| Compound | Space group | Case | Method | Specific surface energy [J/m2] |
|---|---|---|---|---|
| GaMnGe | #129 | (102) surface | ML-r2SCAN | 1.0 |
| W₄Tb₅LaSb₂O₂₄ | #3 | (001) surface | ML-PBEsol | 0.7 |
| V₂Mn₃O₈ | #166 | (112̄0) surface | ML-r2SCAN+rVV10 | 1.1 |
| TiCl₄ | #14 | (010) surface | ML-r2SCAN+rVV10 | 0.1 |
| Rh₅Si₃ | #140 | (100) surface | ML-r2SCAN | 1.9 |
| ZrSrGe₂O₇ | #5 | (421̄) surface | ML-r2SCAN+rVV10 | 1.5 |
| Ni₄Al₂TiMg₂ | #225 | (100) surface | ML-r2SCAN | 1.9 |
| Ta₄Ag₂O₁₁ | #15 | (112̄) surface | ML-r2SCAN | 1.1 |